# Values estimated by a neural network for materials that may not exist

TaB2(10-11) [P6/mmm]/AlInN2(010) [Pmc21] [wurtzite (10-10)] interface; ML-r2SCAN+rVV10 (remark: this method failed a lab check); work of separation 2.25 J/m2
I4/mcm W5Si3(101) on P-6m2 WN(0001); ML-r2SCAN+rVV10 (remark: this method failed a lab check); work of separation 5.99 J/m2
Pd(111) [Fm-3m]/MgCN2(01-12) [R-3m] interface; ML-r2SCAN+rVV10 (remark: this method failed a lab check); work of separation 0.89 J/m2
Al(100) [Fm-3m]/B6P(10-11) [R-3m] interface; ML-r2SCAN+rVV10 (remark: this method failed a lab check); work of separation 2.91 J/m2
W(111) [Pm-3n]/Sr3Ti2O7(001) [I4/mmm] interface; ML-r2SCAN+rVV10 (remark: this method failed a lab check); work of separation 2.09 J/m2
Cmcm BaZnOS(010) on Immm CsO(011); ML-r2SCAN+rVV10 (remark: this method failed a lab check); work of separation 0.21 J/m2
P-421m BaS3(100) on Pn-3m SiC2N4(110); ML-r2SCAN+rVV10 (remark: this method failed a lab check); work of separation 0.52 J/m2
LaTe(100) [Fm-3m]/IrGe(101) [Pnma] interface; ML-r2SCAN+rVV10 (remark: this method failed a lab check); work of separation 2.17 J/m2